Estimated by a model fitted to DFT

| Crystal | Theory | Remark | Work of separation [J/m²] |
|---|---|---|---|
| palladium (111) deposited on rutile-structured iridium oxide (100) | ML-r2SCAN+rVV10 | this method has passed no lab check, and failed one on pairs that react | 2.4 |
| niobium monoboride (010)/strontium molybdate (101) stack | ML-r2SCAN+rVV10 | this method failed a lab check: work of separation | 1.5 |
| cadmium fluoride (111)/yttrium oxyorthogermanate (20-1) stack | ML-r2SCAN+rVV10 | - | 1.5 |
| ditungsten boride (001)/Gd2BiO2 (001) stack | ML-r2SCAN+rVV10 | - | 3.8 |
| cubic carbon (111)/RbLaSe2 (0001) stack | ML-r2SCAN+rVV10 | - | 0.5 |
| LaRu2 (111)/K2MgH4 (001) stack | ML-r2SCAN+rVV10 | this method failed a lab check: work of separation | 0.7 |
| fcc cobalt (110)/ErMg (111) stack | ML-r2SCAN+rVV10 | - | 3.3 |
| molybdenum disilicide (101)/scandium trialuminide (100) stack | ML-r2SCAN+rVV10 | - | 2.8 |
| LiTl (111)/tungsten disulfide (0001) stack | ML-r2SCAN+rVV10 | this method failed a lab check: work of separation | 0.7 |
| vanadium dihydride (111)/tetrairon nitride (110) stack | ML-r2SCAN+rVV10 | - | 3.1 |
| Fm-3m SrS(100) on P4/nmm SnO(001) | ML-r2SCAN+rVV10 | - | 0.3 |
| iridium monosilicide (101)/lanthanum phosphide (100) stack | ML-r2SCAN+rVV10 | this method failed a lab check: work of separation | 1.8 |